Source of all values: a machine-learned model estimating the named method's output, not calculations or measurements. Some random noise has been added.

Applied to the W(110)/N-ended ε-TaN-type TaN(11-21) interface with 6.4e14 Cl atoms per square centimetre (remark: not checked against measurements), ML-r2SCAN gives the relaxed interfacial work of separation as 0.07 J/m2.
For the Al3Sc(111)-on-B-ended aluminium diboride-type HfB2(0001) interface carrying 4.5 O atoms per square nanometre (remark: this method has passed no lab check, and failed one on pairs that react), we find the ML-r2SCAN+rVV10 relaxed film-substrate work of separation to be about 2.53 J/m².
The table lists the ML-r2SCAN+rVV10 relaxed separation work (lower of the values for leaving the impurity on the film or on the substrate) for an overlayer of Ir(001) on Al2O3(0001) (corundum structure) with a sheet density of 1.0e15 S atoms per cm² at the buried interface (remark: this method failed a lab check: a work of adhesion's change between two substrates) as 0.63 J/m2.
With the ML-r2SCAN+rVV10 functional, the interfacial work of separation for a film of Ni(001) on HfO2(-111) (baddeleyite structure) with 6.9 atoms/nm² of O at the interface (remark: this method failed a lab check: a work of adhesion's change between two substrates) works out to about 1.51 J/m2.
If you need the separation energy per unit area (after relaxation, impurity kept on the side that minimizes the energy) for Au(001)/spinel-type MgGa2O4(001) with F at 1/4 monolayer coverage between film and substrate (remark: this method failed a lab check: a work of adhesion's change between two substrates), ML-r2SCAN+rVV10 gives 1.1 J/m2.
For the relaxed work of separation (impurity left on the energetically preferred surface) for K(110)/WSi2(001) (molybdenum disilicide structure) with Ti at 10.5 atoms per nm² between film and substrate (remark: not checked against measurements), the ML-r2SCAN value is 0.7 J/m².
In ML-r2SCAN+rVV10, the work of separation associated with Ni(111) on Si3N4(0001) (α-silicon nitride structure) with a sheet density of 9.6e14 Mn atoms per cm² trapped beneath the film (remark: this method failed its lab check) is 3.3 J/m2.
Note on Ru(0001) in contact with δ-MoN-type MoN(10-10) across an interface containing N at an areal density of 4.1 nm^-2 (remark: not checked against measurements): relaxed separation energy per unit area with ML-r2SCAN is about 1.2 J/m².
What does ML-r2SCAN+rVV10 give for the relaxed work of adhesion of the Tl(0001)-on-β-gallia-type Ga2O3(100) interface carrying 11.4 F atoms per square nanometre (remark: this method failed a lab check: a work of adhesion's change between two substrates)? about 0.57 J/m².
For reference, the ML-r2SCAN work of separation (relaxed separated slabs minus the joined interface, per unit area, with the impurity on its preferred side) for Co(0001) deposited over H impurities at 7.7e14 cm⁻² on Ti-ended PbTiO3(100) (tetragonal perovskite structure) (remark: not checked against measurements) is 0.86 J/m2.
The ML-r2SCAN+rVV10 data give the relaxed separation energy per unit area for Co(0001) on molybdenum disilicide-type WSi2(001) with Cr at an areal density of 8.1 nm^-2 trapped beneath the film (remark: this method has passed no lab check, and failed one on pairs that react) as about 4.5 J/m².
According to ML-r2SCAN+rVV10, the relaxed film-substrate work of separation for the Nb(110)/Ta2C(0001) (anti-CdI2 structure) stack with 4.2e14 atoms/cm² of F between the layers (remark: this method has passed no lab check, and failed one on pairs that react) equals about 3.6 J/m².
The ML-r2SCAN+rVV10 relaxed work of separation for the Mg(0001)/Mo2C(111) (ζ-Fe2N structure) junction incorporating a sheet density of 4.1e14 N atoms per cm² (remark: this method has passed no lab check, and failed one on pairs that react) is about 2.55 J/m².
Estimated interfacial work of separation (both surfaces relaxed, impurity retained by the one that binds it more strongly) for Sn(100) on V-ended cubic perovskite-type SrVO3(001) with 5.5 atoms of F per square nanometre between them (remark: not checked against measurements) (ML-r2SCAN): 0.3 J/m2.
